Properties predicted by machine learning for possibly hypothetical materials:

MnCs2AgCl6 (space group P1, no. 1); ML-r²SCAN+U+rVV10; mh: 1.20 mₑ